Estimates for ideal, clean interfaces

Si (110)/TiS₃ (10-1); estimated r2SCAN+rVV10; interface separation energy 1.72 J m⁻²
HfMo₂ (100)/Au (111); estimated r2SCAN+rVV10; interface separation energy 3.92 J m⁻²
Ta₂AlC (0001)/Ti₆O (10-10); estimated r2SCAN+rVV10; interface separation energy 4.43 J m⁻²
Zr(0001) on CaMoO4(112) (scheelite structure); estimated r2SCAN+rVV10 (remark: this method failed a lab check: a work of adhesion's change between two substrates); work of interfacial separation per unit area 2.7 J m⁻²
Fe₃Al (100)/cubic La (100); estimated r2SCAN+rVV10; interface separation energy 2.76 J m⁻²
MgB₂ (10-11)/Te₂SO₇ (010); estimated r2SCAN+rVV10 (remark: this method failed a lab check: work of separation); interface separation energy 0.69 J m⁻²
NbO (110)/Zr₂Se (110); estimated r2SCAN+rVV10; interface separation energy 2.19 J m⁻²
NbSe₂ (0001)/bcc W (110); estimated r2SCAN+rVV10; interface separation energy 2.05 J m⁻²
TaIr₃ (100)/TaO₂ (100); estimated r2SCAN+rVV10; interface separation energy 3.2 J m⁻²
Zr₂InN (0001)/Bi₂TeO₅ (100); estimated r2SCAN+rVV10 (remark: this method failed a lab check: work of separation); interface separation energy 4.16 J m⁻²
R-3m Ti5Al2C3(0001) on Pnma GdAlO3(100); estimated r2SCAN+rVV10 (remark: this method failed a lab check: work of separation); interface separation energy 2.58 J m⁻²
Nb₃S₄ (10-10)/V₃B₂ (110); estimated r2SCAN+rVV10; interface separation energy 3.15 J m⁻²
YPd₃ (111)/LuNbO₄ (110); estimated r2SCAN+rVV10 (remark: this method failed a lab check: work of separation); interface separation energy 1.43 J m⁻²
V-terminated VB₂ (0001)–V (110) interface; estimated r2SCAN+rVV10 (remark: this method has passed no lab check, and failed one on pairs that react); work of interfacial separation per unit area 5.48 J m⁻²
Rh(001) on NiGe(210) (MnP structure); estimated r2SCAN+rVV10 (remark: this method has passed no lab check, and failed one on pairs that react); work of interfacial separation per unit area 3.77 J m⁻²
Pd₇Se₂ (10-1)/ZnGa₂S₄ (100); estimated r2SCAN+rVV10 (remark: this method failed a lab check: work of separation); interface separation energy 1.44 J m⁻²
Cu₂SnTe₃ (121)/cubic GaN (110); estimated r2SCAN+rVV10 (remark: this method failed a lab check: work of separation); interface separation energy 0.77 J m⁻²
C-terminated W₂C (110)–CoAl (110) interface; estimated r2SCAN+rVV10 (remark: this method has passed no lab check, and failed one on pairs that react); work of interfacial separation per unit area 3.23 J m⁻²
tetragonal MoO₂ (100)/SiO₂ (100) [I-42d]; estimated r2SCAN+rVV10 (remark: this method failed a lab check: work of separation); interface separation energy 2.63 J m⁻²
Pm-3m LaPb3(110) on P42/mnm Ti2N(110); estimated r2SCAN+rVV10; interface separation energy 2.57 J m⁻²
CuAu (110)/Li (111); estimated r2SCAN+rVV10; interface separation energy 2.39 J m⁻²
NbSi₂ (0001)/GaAs (100); estimated r2SCAN+rVV10 (remark: this method failed a lab check: work of separation); interface separation energy 1.78 J m⁻²
Fm-3m TaN(100) on Fm-3m PaAs(100); estimated r2SCAN+rVV10; interface separation energy 1.83 J m⁻²
BaO (100)/ZrOS (110); estimated r2SCAN+rVV10; interface separation energy 0.98 J m⁻²
ZnTe (110)/CuGaS₂ (110); estimated r2SCAN+rVV10; interface separation energy 0.36 J m⁻²
TiAl₃ (112)/tetragonal MoO₂ (101); estimated r2SCAN+rVV10; interface separation energy 2.88 J m⁻²
YGe₃ (010)/NaN₃ (11-20); estimated r2SCAN+rVV10 (remark: this method failed a lab check: work of separation); interface separation energy 0.71 J m⁻²
Pm-3m BaMoO3(100) on Fm-3m Rh2P(100); estimated r2SCAN+rVV10; interface separation energy 3.68 J m⁻²
Pm-3m SrMg(100) on Ibam Ba2ZnAs2(010); estimated r2SCAN+rVV10 (remark: this method failed a lab check: work of separation); interface separation energy 0.82 J m⁻²
ZrTe₅ (010)/CaMg₂Sb₂ (0001); estimated r2SCAN+rVV10 (remark: this method failed a lab check: work of separation); interface separation energy 0.35 J m⁻²
Pm-3n V3Si(110) on Pm-3m Ni3Si(110); estimated r2SCAN+rVV10; interface separation energy 6.16 J m⁻²
F-43m CdS(110) on P63/mmc BN(0001); estimated r2SCAN+rVV10; interface separation energy 0.25 J m⁻²